Learned estimates of DFT results for possibly hypothetical materials.

* InScP₂ in I4̄2d, vacant Sc site: ML-HSE06 (remark: further charges may be stable) (+/0) charge transition level above the VBM 1.15 eV
* Y₂OSe₂ in P2₁/c, vacant Se site: ML-HSE06 (remark: further charges may be stable) (+/0) charge transition level above the VBM 2.45 eV
* Hf2Pt2InAs in I-42d, In vacancy: ML-DD-RSH-CAM (remark: further charges may be stable) (+/0) charge transition level above the VBM 0.36 eV
* HgCd₂SeS₂ in P3m1, F on the S site: ML-r²SCAN+rVV10 with HSE06 band edges (remark: further charges may be stable) (+/0) charge transition level above the VBM 1.05 eV